crystal	symmetry	case	theory	remark	result
ordered Mg0.75Cd0.25S	I-42m, #121	Mg interstitial (Mg(i))	ML-r²SCAN+rVV10 with HSE06 band edges	further charges may be stable	(+1/0) thermodynamic transition level above the valence band edge 3.39 eV
hafnium zirconium aluminum nitride (HfZr21Al7N4)	Fm-3m, #225	-	ML-PBEsol + SOC	-	intrinsic resistivity at 300 K 163 uOhm cm
Zn3SeS2	Imm2	-	ML-TASK	-	predicted bandgap 3.40 eV
stillwellite-type LaSiBO5	P31, #144	substitutional Ir on the O site (IrO)	ML-r²SCAN with HSE06 band edges	further charges may be stable	acceptor ionization energy (0/-1) 3.47 eV
largely disordered NiTa/a-Al2O3	-	-	ML-r²SCAN	a learned potential made the glass; this method failed a lab check	gate electrode EWF 4.00 eV
Pm2Ti2O7	R3m	at 300 K	ML-r²SCAN	-	isotopically pure lattice thermal conductivity 2.09 W/(m·K)
bismuth niobium oxide (Bi4Nb2O11)	P-1, #2	-	ML-r²SCAN	-	κL (avg., isotopically pure, 300 K, r2SCAN-BTE) 1.29 W/(m·K)
(Al2O3)0.318(HfO2)0.485(Sc2O3)0.197 glass	-	-	ML-r²SCAN	a learned potential made the glass	total dielectric constant (electronic + ionic) 15.0
crystalline Ni3W/a-Al2O3, interfacial oxygen 4.5 nm⁻²	-	-	ML-r²SCAN	a learned potential made the glass	unrelaxed interfacial separation energy per unit area 2.23 J m-2
lanthanum gold aluminum telluride (La2AuAlTe5)	Cmc21, #36	-	ML-HSE	-	predicted bandgap 0.91 eV
indium titanium sulfide (InTi3S5)	Amm2, #38	(011) facet	ML-r²SCAN+rVV10	-	work function Φ 4.64 eV
Lu2Sc3Te4IrSe7	P-1, #2	neutral Se vacancy defect (VSe), Se-rich growth conditions	ML-r²SCAN	-	energy of formation 1.89 eV
Ni (111) bonded to LaInO3 (100) (orthorhombic perovskite structure)	-	-	ML-r²SCAN+rVV10 with HSE06 band edges	-	n-type Schottky barrier 1.56 eV
MgHgPd2Se2O12	C2/c	-	ML-r²SCAN+rVV10	without LO-TO splitting	highest optical phonon frequency at Γ 765 cm^-1
bismuth silver oxide (BiAgO2)	P21/m, #11	-	ML-HSE	-	high-frequency dielectric constant ε∞ 5.48
Si0.58Mg0.42O1.13N0.3 glass	-	-	an ML model of a learned potential	-	mass density 2.70 g cm⁻³
ScPt3 (111) (Pm-3m)/MoO2 (101) (P42/mnm) interface	-	-	ML-r²SCAN+rVV10	this method failed a lab check	work of separation 2.77 J m-2
AgIn2AsTe2	I-4m2, #119	In interstitial (In(i))	ML-r²SCAN with HSE06 band edges	further charges may be stable	(+1/0) thermodynamic transition level above the valence band edge 0.47 eV
Si0.72Ta0.28O1.556N0.389 glass	-	-	ML-HSE	a learned potential made the glass	predicted E_gap (incl. tail states) 3.57 eV
AlAs1−xPx (x = 0.9375)/ZnS1−xSex (x = 0.875) heterojunction on GaAs(001)	-	-	ML-HSE06 + SOC	this method failed a lab check	conduction band offset (second layer relative to the first layer) 0.30 eV
Sc6UO12	R-3	Sc vacancy, in the growth that favours it most	ML-r²SCAN with HSE06 band edges	further charges may be stable	defect formation energy E^f for a mid-gap Fermi level 4.33 eV
ZrNCl (0001) surface	R-3m, #166	-	an ML model of the study of adsorption in HSE06 (starting from r²SCAN+rVV10's structures)	-	ΔE_H* (HSE06) 1.98 eV
Sr-Mn-Al compound Sr3MnAl	Pm-3m, #221	(211) facet	ML-r²SCAN+rVV10	-	work function Φ 2.68 eV
NaRhO2 (0001) (R-3m) on top of CdSiAs2 (110) (I-42d)	-	-	ML-r²SCAN+rVV10 with HSE06 band edges	-	valence band offset (film relative to the substrate) -0.15 eV